Surrogate-model predictions

When ZrSi(010) deposited on Ba₄Sb₂O(001) is calculated with estimated r2SCAN+rVV10 (remark: this method failed a lab check: work of separation), the work of interfacial separation is 0.98 J m-2. We ran estimated r2SCAN+rVV10 on Nb₃Sn(110) deposited on Sr₃SiO(100) (remark: this method failed a lab check: work of separation) and found that its work of interfacial separation is 1.95 J m-2. When ZnSiO₃(110) deposited on AgInS₂(110) is calculated with estimated r2SCAN+rVV10, the work of interfacial separation is 0.74 J m-2. We ran estimated r2SCAN+rVV10 on GdSb(100) deposited on Mo₃Ge(100) and found that its work of interfacial separation is 2.66 J m-2. When P63/mcm Y5Si3(10-10) on R-3m PdCoO2(01-12) is calculated with estimated r2SCAN+rVV10, the work of interfacial separation is 3.33 J m-2. When LaOF(001) deposited on PbClF(001) is calculated with estimated r2SCAN+rVV10, the work of interfacial separation is 0.95 J m-2. We ran estimated r2SCAN+rVV10 on YF₃(010) deposited on CoSb₃(110) and found that its work of interfacial separation is 0.45 J m-2. When Nb(111) deposited on Mo(111) is calculated with estimated r2SCAN+rVV10, the work of interfacial separation is 6.84 J m-2. When Ta₂B(001) deposited on MgAl₂O₄(100) is calculated with estimated r2SCAN+rVV10 (remark: this method failed a lab check: work of separation), the work of interfacial separation is 2.92 J m-2. When BeSe(110) deposited on cubic C(110) is calculated with estimated r2SCAN+rVV10, the work of interfacial separation is 1.23 J m-2. We ran estimated r2SCAN+rVV10 on Ti₅Si₄(101) deposited on NdPdBi(100) (remark: this method failed a lab check: work of separation) and found that its work of interfacial separation is 2.28 J m-2. We ran estimated r2SCAN+rVV10 on GaP(110) deposited on SrCN₂(011̄2) and found that its work of interfacial separation is 1.05 J m-2. We ran estimated r2SCAN+rVV10 on P63/mmc Re(0001) on I-42d CuAlSe2(101) (remark: this method failed a lab check: work of separation) and found that its work of interfacial separation is 1.83 J m-2. We ran estimated r2SCAN+rVV10 on Ta(110) deposited on SrGa₄(112) and found that its work of interfacial separation is 2.83 J m-2. When the Mo(110)–PtSi(011) interface is calculated with estimated r2SCAN+rVV10 (remark: this method has passed no lab check, and failed one on pairs that react), the work of separation (WoS) is 3.83 J m-2. We ran estimated r2SCAN+rVV10 on P-3m1 Ag2F(10-10) on Fm-3m SrF2(111) (remark: this method failed a lab check: work of separation) and found that its work of interfacial separation is 0.54 J m-2. When GaP(100) deposited on K₃AuO(110) is calculated with estimated r2SCAN+rVV10, the work of interfacial separation is 0.99 J m-2. When YCu₅(112̄1) deposited on P(010) is calculated with estimated r2SCAN+rVV10 (remark: this method failed a lab check: work of separation), the work of interfacial separation is 1.63 J m-2. When Ac(100) deposited on Ba₂BiSbO₆(011̄2) is calculated with estimated r2SCAN+rVV10 (remark: this method failed a lab check: work of separation), the work of interfacial separation is 1.01 J m-2. When TbMg(100) deposited on SrPd₂(100) is calculated with estimated r2SCAN+rVV10, the work of interfacial separation is 2.98 J m-2. When CaAg(001) deposited on PrB₆(111) is calculated with estimated r2SCAN+rVV10, the work of interfacial separation is 1.4 J m-2. We ran estimated r2SCAN+rVV10 on Li₃Sb(110) deposited on HfSe₃(001) and found that its work of interfacial separation is 0.65 J m-2. We ran estimated r2SCAN+rVV10 on Al(100) deposited on SrHg(110) and found that its work of interfacial separation is 1.62 J m-2. When P6/mmm YSi2(10-11) on P-3m1 Co2AlSi2(01-11) is calculated with estimated r2SCAN+rVV10, the work of interfacial separation is 2.12 J m-2. When YAg(110) deposited on Sn(100) is calculated with estimated r2SCAN+rVV10, the work of interfacial separation is 2.04 J m-2. When RbLaO₂(101̄4) deposited on TlSbTe₂(0001) is calculated with estimated r2SCAN+rVV10, the work of interfacial separation is 0.34 J m-2. When P-3m1 TiTe2(0001) on I4/mcm TiSb2(112) is calculated with estimated r2SCAN+rVV10, the work of interfacial separation is 0.48 J m-2. We ran estimated r2SCAN+rVV10 on PtSe₂(0001) deposited on Sc₂C(0001) and found that its work of interfacial separation is 2.38 J m-2. We ran estimated r2SCAN+rVV10 on the La(001)–CeO₂(111) interface (remark: this method failed a lab check: a work of adhesion's change between two substrates) and found that its work of separation (WoS) is 2.35 J m-2. When I4/mcm Hf2Si(101) on Immm Na2PtO2(011) is calculated with estimated r2SCAN+rVV10 (remark: this method failed a lab check: work of separation), the work of interfacial separation is 1.52 J m-2. When SrSn(001) deposited on CoSi₂(111) is calculated with estimated r2SCAN+rVV10, the work of interfacial separation is 1.62 J m-2. When P-6m2 WC(10-11) on R-3m KLaS2(0001) is calculated with estimated r2SCAN+rVV10 (remark: this method failed a lab check: work of separation), the work of interfacial separation is 0.3 J m-2.